Estimated by a model fitted to DFT

When TiSi(001) grown on Bi2Ir2O7(111) is calculated with surrogate r²SCAN+rVV10, the work of separation W_sep is 3.27 J m-2.
We ran surrogate r²SCAN+rVV10 on Rh2S3(100) grown on SiC(100) [F-43m] and found that its work of separation W_sep is 3.64 J m-2.
When TiIr3(100) grown on Ru5Si3(010) is calculated with surrogate r²SCAN+rVV10, the work of separation W_sep is 5.02 J m-2.
We ran surrogate r²SCAN+rVV10 on R-3m MoB2(10-14) on P63mc MgTe(11-20) (remark: this method failed a lab check: work of separation) and found that its work of separation W_sep is 1.06 J m-2.
When WB(001) grown on NdGa2(0001) is calculated with surrogate r²SCAN+rVV10, the work of separation W_sep is 3.42 J m-2.
When Au(110) grown on GaPO4(10-12) is calculated with surrogate r²SCAN+rVV10 (remark: this method failed a lab check: work of separation), the work of separation W_sep is 1.04 J m-2.
When IrO2(100) grown on YN(100) is calculated with surrogate r²SCAN+rVV10 (remark: this method failed a lab check: work of separation), the work of separation W_sep is 1.67 J m-2.
When RhSi(100) grown on MoP(10-11) is calculated with surrogate r²SCAN+rVV10, the work of separation W_sep is 3.05 J m-2.
We ran surrogate r²SCAN+rVV10 on TaSe3(10-2) grown on Nb6C5(110) and found that its work of separation W_sep is 2 J m-2.
When TmIn3(110) grown on Mo3B2(100) is calculated with surrogate r²SCAN+rVV10, the work of separation W_sep is 3.17 J m-2.
We ran surrogate r²SCAN+rVV10 on TiTe2(0001) grown on BP(110) (remark: this method failed a lab check: work of separation) and found that its work of separation W_sep is 0.32 J m-2.
We ran surrogate r²SCAN+rVV10 on Zn(0001) on NaCl(110) (rock salt type) (remark: this method failed a lab check: a work of adhesion's change between two substrates) and found that its work of separation W_sep is 0.4 J m-2.
When BaF2(111) grown on MgGeO3(110) is calculated with surrogate r²SCAN+rVV10, the work of separation W_sep is 0.78 J m-2.
We ran surrogate r²SCAN+rVV10 on hexagonal CdSe(0001)A grown on Mg2Sn(111) and found that its work of separation W_sep is 0.82 J m-2.
When Ti5Se4(110) grown on Lu(10-10) is calculated with surrogate r²SCAN+rVV10, the work of separation W_sep is 1.91 J m-2.
When Ti2AlN(0001) grown on LaBi(100) is calculated with surrogate r²SCAN+rVV10, the work of separation W_sep is 2.29 J m-2.
When Ir(111) grown on Mo2C(010) is calculated with surrogate r²SCAN+rVV10, the work of separation W_sep is 5.4 J m-2.
We ran surrogate r²SCAN+rVV10 on Sc3InN(111) grown on SrF2(111) (remark: this method failed a lab check: work of separation) and found that its work of separation W_sep is 1.25 J m-2.
We ran surrogate r²SCAN+rVV10 on PdHg(110) grown on Re(0001) and found that its work of separation W_sep is 2.93 J m-2.
When Ta2Se(001) grown on BeSiN2(100) is calculated with surrogate r²SCAN+rVV10 (remark: this method failed a lab check: work of separation), the work of separation W_sep is 0.59 J m-2.
When Pt(100) grown on Na2S(111) is calculated with surrogate r²SCAN+rVV10 (remark: this method failed a lab check: work of separation), the work of separation W_sep is 0.89 J m-2.
We ran surrogate r²SCAN+rVV10 on Pmmn Cu3Al(100) on Pnma GdAlO3(110) (remark: this method failed a lab check: work of separation) and found that its work of separation W_sep is 1.25 J m-2.
When RuO2(100) grown on cubic GaN(100) is calculated with surrogate r²SCAN+rVV10 (remark: this method failed a lab check: work of separation), the work of separation W_sep is 3.95 J m-2.
When MgF2(110) grown on TmNiSb(100) is calculated with surrogate r²SCAN+rVV10, the work of separation W_sep is 0.9 J m-2.